Machine-learning estimates, not calculations

Q: What does ML-predicted HSE06 give for the first-neighbour pair formed by the Lu-on-Al substitution and the Cd_Al substitutional defect in alpha-Al2O3?
A: The binding energy in the neutral charge state is 0.26 eV.

Q: What does ML-predicted HSE06 give for N on O's site next to a vacancy of O in monoclinic HfO2?
A: The binding energy (positive if they attract) (N_O(+4) + v_O(+2) → N_O–v_O(+6)) is -1.09 eV.

Q: What does estimated HSE06 give for the C_Si-Be_i complex in c-Si?
A: The association energy for C_Si(0) + Be_i(+1) → C_Si–Be_i(+1) is 0.37 eV.

Q: What does ML-predicted HSE06 give for the P_Si-Pd_Si complex in 4H-SiC?
A: The pair binding energy at total charge -1 is 0.92 eV.